Compound; Space group; Method; Energy offset of the second conduction band from the first [eV]
monoclinic CaLi3P2; C2/m, no. 12; ML-DFT-r2SCAN; 1.3
As4Se4; C2/c; ML-r2SCAN+rVV10; 0.1
Dy2Sn2O7; Fd-3m; ML-DFT-r2SCAN; 1.7
rhombohedral AgNbS6Sr3; R-3c, no. 167; ML-r2SCAN+rVV10; 0.0
orthorhombic CsOTl; Pmmn, no. 59; ML-r2SCAN+rVV10; 0.5
HoHSe; P-6m2; ML-DFT-r2SCAN; 1.5
Sr8SnSe7S2; P3; ML-r2SCAN+rVV10; 0.4
tetragonal FGeH5K2; I4mm, no. 107; ML-DFT-r2SCAN; 2.6
C8H2Cl5N; C2; ML-r2SCAN+rVV10; 0.1
MgSiTeO6; P312; ML-DFT-r2SCAN; 2.8
tetragonal ThNI (thorium nitride iodide); I-42d, no. 122; ML-r2SCAN+rVV10; 0.6
C5F6O6Te; P21/c; ML-r2SCAN+rVV10; 0.0
orthorhombic F4N2O2Zn; Pmmn, no. 59; ML-r2SCAN+rVV10; 0.0
orthorhombic AsCuSe3Sn; Pmn2_1, no. 31; ML-DFT-r2SCAN; 0.1
triclinic Ag6O7Pt2; P-1, no. 2; ML-DFT-r2SCAN; 0.6
tetragonal LiInS2 (lithium indium disulfide); I4_1/amd, no. 141; ML-r2SCAN+rVV10; 0.3